Surrogate-model predictions

{"formula": "4H-SiC", "case": "complex of arsenic replacing a carbon atom and interstitial hydrogen", "xc": "ML-estimated HSE06", "binding energy (positive if they attract) (As_C(+1) + H_i(-1) → As_C–H_i(0)) [eV]": 0.77}
{"formula": "cubic ZnTe", "case": "Te monovacancy immediately neighbouring substitutional K on the Zn site", "xc": "ML-predicted HSE06", "remark": "shallow levels aren't counted", "transition level below conduction band (+1/-1) [eV]": 0.86}
{"formula": "Y2O3", "case": "Ti interstitial carrying total charge 0, bixbyite", "xc": "ML-estimated r2SCAN", "energy barrier for diffusion (excluding formation) [eV]": 1.36}
{"formula": "wurtzite GaN", "case": "complex of Nb in place of one Ga atom and a Se_N substitution", "xc": "estimated HSE06", "remark": "shallow levels aren't counted", "location of ε(+3/+2) above the valence band edge [eV]": 1.39}